Estimates for ideal, clean interfaces

At the ML-r2SCAN+rVV10 level, a hexagonal Dy(101̄0)/AlB2-type YSi₂(112̄0) stack shows a work of separation of 2.27 J/m².
At the ML-r2SCAN+rVV10 level, a tetragonal Ba₂Nb₅O₉(001)/rhombohedral B₁₃C₂(011̄5) stack shows a work of separation of 1.62 J/m².
According to ML-r2SCAN+rVV10, a hexagonal Ru(0001)/trigonal MgI₂(0001) stack (remark: this method failed a lab check: work of separation) has a work of separation of 0.45 J/m².
According to ML-r2SCAN+rVV10, a TaN(112̄0) [P6̄m2]/β-TeO₃(011̄2) stack (remark: this method failed a lab check: work of separation) has a work of separation of 5.78 J/m².
At the ML-r2SCAN+rVV10 level, a tetragonal YSi₂(001)/tetragonal CuAl₂(101) stack shows a work of separation of 2.34 J/m².
According to ML-r2SCAN+rVV10, an orthorhombic Hf₃AlN(001)/L12 ScRh₃(100) stack has a work of separation of 5.58 J/m².
At the ML-r2SCAN+rVV10 level, a SiC(100) [F4̄3m]/cubic CuI(100) stack shows a work of separation of 2.14 J/m².
At the ML-r2SCAN+rVV10 level, a tetragonal Zr₃Te(110)/cubic SrTl(110) stack shows a work of separation of 2.12 J/m².
At the ML-r2SCAN+rVV10 level, a D03 LaMg₃(110)/cubic CsH(110) stack (remark: this method failed a lab check: work of separation) shows a work of separation of 0.62 J/m².
At the ML-r2SCAN+rVV10 level, a hexagonal V₂AlC(0001)/hexagonal Zn(0001) stack shows a work of separation of 3.27 J/m².
According to ML-r2SCAN+rVV10, a tetragonal PbTiO₃(100)/trigonal CaZn₂As₂(101̄1) stack has a work of separation of 1.15 J/m².
According to ML-r2SCAN+rVV10, a film of Ca(111) on Ca-ended orthorhombic perovskite-type CaSnO₃(010) (remark: this method failed a lab check: a work of adhesion's change between two substrates) has a work of separation of 1.29 J/m².
According to ML-r2SCAN+rVV10, a tetragonal Mo₃B₂(100)/cubic HoTe(100) stack has a work of separation of 2.61 J/m².
According to ML-r2SCAN+rVV10, a fcc Al(100)/hexagonal LiPd(101̄0) stack has a work of separation of 3.74 J/m².
At the ML-r2SCAN+rVV10 level, a B2 TbMg(100)/rhombohedral Fe₂O₃(101̄1) stack (remark: this method failed a lab check: work of separation) shows a work of separation of 4.03 J/m².
At the ML-r2SCAN+rVV10 level, a trigonal Te(101̄0)/orthorhombic ThSe₂(100) stack shows a work of separation of 0.21 J/m².